Values estimated by a neural network (not simulated directly)

Calculations on Cl on O's site in Al3O3N (space group R-3m) (in the growth that favours it most) with ML-r2SCAN with HSE06 band edges (remark: further charges may be stable) yield a formation energy with Fermi level in mid gap of 2.5 eV. Calculations on the Zr_Sc defect in ScLaO3 (space group Pnma, orthorhombic) with an ML model of the study of a defect (r2SCAN, against HSE06's band edges) (remark: further charges may be stable) yield a defect's formation energy in mid-gap, under the growth that favours it of -1.5 eV. With ML-r2SCAN with HSE06 band edges, we obtain for the Co_i defect in Eu2SrGe2O8 (space group P2_1/c, monoclinic) (in the growth regime where the defect forms most readily) (remark: further charges may be stable) a formation energy with Fermi level in mid gap of 1.4 eV. Calculations on the B_O defect in SnS3O8 (space group Ia-3, cubic) (in the growth regime where the defect forms most readily) with ML-r2SCAN with HSE06 band edges (remark: further charges may be stable) yield a formation energy with Fermi level in mid gap of 4.5 eV. Calculations on the N_S defect in Hg2MgS3 (space group Imm2, orthorhombic) (in the growth regime where the defect forms most readily) with ML-r2SCAN+rVV10 with HSE06 band edges (remark: further charges may be stable) yield a formation energy with Fermi level in mid gap of 3.7 eV. Calculations on the Sb_i defect in BiMg2Cs2Sb (space group P4mm, tetragonal) (in the growth regime where the defect forms most readily) with ML-r2SCAN+rVV10 with HSE06 band edges (remark: further charges may be stable) yield a formation energy with Fermi level in mid gap of 2.1 eV. Calculations on the As_Si defect in CoMnSi3 (space group Pbcn, orthorhombic) with an ML model of the study of a defect (r2SCAN+rVV10, against HSE06's band edges, with one trapped carrier's self-interaction removed) (remark: further charges may be stable) yield a defect's formation energy in mid-gap, under the growth that favours it of 0.9 eV. Calculations on N on Se's site in As2Se3 (space group C2/m) (in the growth that favours it most) with ML-r2SCAN+rVV10 with HSE06 band edges (remark: further charges may be stable) yield a formation energy with Fermi level in mid gap of 2.4 eV. Calculations on the Va_Se defect in Ag4SiSe4 (space group I-4, tetragonal) (in the growth regime where the defect forms most readily) with ML-r2SCAN with HSE06 band edges (remark: further charges may be stable) yield a formation energy with Fermi level in mid gap of 1.3 eV. Calculations on the P_Te defect in Li5Ba6Cu5MgGe4Cd2Te24 (space group P1, triclinic) with an ML model of the study of a defect (r2SCAN, against HSE06's band edges) (remark: further charges may be stable) yield a defect's formation energy in mid-gap, under the growth that favours it of 1.3 eV. With an ML model of the study of a defect (r2SCAN+rVV10, against HSE06's band edges), we obtain for the La_Cs defect in MnCs2Se2 (space group Pccm, orthorhombic) (remark: further charges may be stable) a defect's formation energy in mid-gap, under the growth that favours it of 1.6 eV. With ML-r2SCAN with HSE06 band edges, we obtain for the N_P defect in AgP4 (space group Cc, monoclinic) (in the growth regime where the defect forms most readily) (remark: further charges may be stable) a formation energy with Fermi level in mid gap of 1.5 eV. With ML-r2SCAN with HSE06 band edges, we obtain for Cl on O's site in Ba3SrO4 (space group Cmmm) (in the growth that favours it most) (remark: further charges may be stable) a formation energy with Fermi level in mid gap of -0.3 eV. Calculations on O on Se's site in CsAgSe4 (space group P212121) (in the growth that favours it most) with ML-r2SCAN+rVV10 with HSE06 band edges (remark: further charges may be stable) yield a formation energy with Fermi level in mid gap of 1.2 eV. With ML-r2SCAN+rVV10 with HSE06 band edges, we obtain for Cd on Zn's site in ZnCdS2 (space group P-4m2) (in the growth that favours it most) (remark: further charges may be stable) a formation energy with Fermi level in mid gap of 0.0 eV. With ML-r2SCAN with HSE06 band edges, we obtain for the Va_Ti defect in Pt9Ti3Ra4Ba12O40 (space group P-1, triclinic) (in the growth regime where the defect forms most readily) (remark: further charges may be stable) a formation energy with Fermi level in mid gap of 0.9 eV. Calculations on the Mn_Hg defect in Ge2HgMnS4 (space group I-42m, tetragonal) (in the growth regime where the defect forms most readily) with ML-r2SCAN with HSE06 band edges (remark: further charges may be stable) yield a formation energy with Fermi level in mid gap of -0.1 eV. Calculations on interstitial Zn in C4As3O4 (space group P-3) with an ML model of the study of a defect (r2SCAN+rVV10, against HSE06's band edges) (remark: further charges may be stable) yield a defect's formation energy in mid-gap, under the growth that favours it of 2.7 eV. Calculations on the La_Ba defect in WSrBa2O6 (space group C2/m, monoclinic) (in the growth regime where the defect forms most readily) with ML-r2SCAN with HSE06 band edges (remark: further charges may be stable) yield a formation energy with Fermi level in mid gap of -1.0 eV. With ML-r2SCAN+rVV10 with HSE06 band edges, we obtain for the Al_Si defect in SmCsSiS4 (space group P2_12_12_1, orthorhombic) (in the growth regime where the defect forms most readily) (remark: further charges may be stable) a formation energy with Fermi level in mid gap of 0.0 eV. With an ML model of the study of a defect (r2SCAN, against HSE06's band edges, with one trapped carrier's self-interaction removed), we obtain for the H_i defect in Sb6MoO12 (space group R-3, rhombohedral) (remark: further charges may be stable) a defect's formation energy in mid-gap, under the growth that favours it of 0.2 eV. Calculations on As vacancy in Sr2BeAs2O8 (space group Pm) (in the growth that favours it most) with ML-r2SCAN with HSE06 band edges (remark: further charges may be stable) yield a formation energy with Fermi level in mid gap of 5.8 eV. With an ML model of the study of a defect (r2SCAN, against HSE06's band edges), we obtain for Ba on K's site in K3PaU2O9 (space group R3) (remark: further charges may be stable) a defect's formation energy in mid-gap, under the growth that favours it of -0.5 eV. With ML-r2SCAN+rVV10 with HSE06 band edges, we obtain for interstitial K in KPdPaS3 (space group Cmcm) (in the growth that favours it most) (remark: further charges may be stable) a formation energy with Fermi level in mid gap of 1.9 eV.